Estimated by a model fitted to DFT

{"compound": "α-Al2O3", "space_group": "R-3c", "system": "Si_Al-Be_i pair", "method": "ML-estimated HSE06", "energy gain upon Si_Al(+1) + Be_i(+2) → Si_Al–Be_i(+3) [eV]": -0.74}
{"compound": "HfO2", "space_group": "Pca21", "system": "substitutional N on the O sublattice paired with N replacing an O atom", "method": "surrogate HSE06", "fixed-charge binding energy for N_O(-1) + N_O(-1) → N_O–N_O(-2) [eV]": -0.22}
{"compound": "SiC", "system": "N interstitial carrying total charge -1, 3C", "method": "ML-r2SCAN", "migration barrier [eV]": 2.33}
{"compound": "wurtzite GaN", "system": "-2 state of the S interstitial", "method": "ML-HSE06", "diffusion barrier [eV]": 1.27}
{"compound": "monoclinic ZrO2", "system": "Sc substituting for Zr paired with interstitial Zr at nearest-neighbour distance", "method": "ML-predicted HSE06", "binding energy in the neutral charge state [eV]": 4.55}
{"compound": "quartz (SiO2)", "space_group": "P3221", "system": "P on O's site next to interstitial Si", "method": "estimated HSE06", "remark": "shallow levels aren't counted", "+1/-1 thermodynamic level below the CBM [eV]": 1.75}
{"compound": "diamond cubic Si", "space_group": "Fd-3m", "system": "Re on Si's site next to interstitial vanadium (V, which isn't a vacancy)", "method": "ML-HSE06", "complex binding energy (positive if bound) for neutral pair from neutral constituents [eV]": 1.29}